{"formula": "β-Al0.5Ga1.5O3/β-Al0.5In0.5GaO3 on β-Al0.75Ga1.25O3(−201)", "xc": "an ML model of a dielectric-dependent hybrid + SOC", "remark": "this method failed a lab check", "VBO (first layer − the second layer) [eV]": -0.49}
{"formula": "interface of BiInO3 with AgSb0.25Nb0.75O3, coherently strained to (001)-oriented SrSnO3", "xc": "an ML model of a dielectric-dependent hybrid + SOC", "remark": "this method failed a lab check", "VBO (first layer − the second layer) [eV]": 0.19}
{"formula": "interface of SrTi0.5Hf0.5O3 with Ca0.5Ba0.5TiO3, coherently strained to (001)-oriented BaTiO3", "xc": "an ML model of a dielectric-dependent hybrid + SOC", "remark": "this method failed a lab check", "VBO (first layer − the second layer) [eV]": -0.46}
{"formula": "interface of PbTi0.25Hf0.75O3 with Y0.5Bi0.5Sc0.25In0.75O3, coherently strained to (001)-oriented SrTiO3", "xc": "an ML model of a dielectric-dependent hybrid + SOC", "remark": "this method failed a lab check", "VBO (first layer − the second layer) [eV]": -0.04}
{"formula": "interface of β-Al0.25In0.25Ga1.5O3 with β-AlGa0.75In0.25O3, coherently strained to (−201)-oriented β-In0.25Ga1.75O3", "xc": "an ML model of a dielectric-dependent hybrid + SOC", "remark": "this method failed a lab check", "VBO (first layer − the second layer) [eV]": 0.17}
{"formula": "interface of BiScO3 with Y0.5Bi0.5Al0.25Sc0.75O3, coherently strained to (001)-oriented NaNbO3", "xc": "an ML model of a dielectric-dependent hybrid + SOC", "remark": "this method failed a lab check", "VBO (first layer − the second layer) [eV]": -0.03}
{"formula": "NaSbO3/Sr0.5Ca0.5HfO3 on K0.5Na0.5NbO3(001)", "xc": "an ML model of a dielectric-dependent hybrid + SOC", "remark": "this method failed a lab check", "VBO (first layer − the second layer) [eV]": -0.37}
{"formula": "SrZrO3/KTa0.25Sb0.75O3 on Sr0.5Ca0.5ZrO3(001)", "xc": "an ML model of a dielectric-dependent hybrid + SOC", "remark": "this method failed a lab check", "VBO (first layer − the second layer) [eV]": -0.14}
{"formula": "interface of Na0.5K0.5TaO3 with AgNbO3, coherently strained to (001)-oriented Sr0.5Pb0.5TiO3", "xc": "an ML model of a dielectric-dependent hybrid + SOC", "remark": "this method failed a lab check", "VBO (first layer − the second layer) [eV]": -1.04}
{"formula": "interface of LaY0.5Al0.5O3 with CaHfO3, coherently strained to (001)-oriented Sr0.5Pb0.5Hf0.25Ti0.75O3", "xc": "an ML model of a dielectric-dependent hybrid + SOC", "remark": "this method failed a lab check", "VBO (first layer − the second layer) [eV]": 0.41}
{"formula": "interface of β-Ga0.75Al1.25O3 with β-In0.25Al0.75GaO3, coherently strained to (−201)-oriented β-Ga2O3", "xc": "an ML model of a dielectric-dependent hybrid + SOC", "remark": "this method failed a lab check", "VBO (first layer − the second layer) [eV]": -0.33}
{"formula": "NaTa0.25Sb0.75O3/CaHf0.75Ti0.25O3 on La0.5Y0.5Ga0.25Sc0.75O3(001)", "xc": "an ML model of a dielectric-dependent hybrid + SOC", "remark": "this method failed a lab check", "VBO (first layer − the second layer) [eV]": -0.39}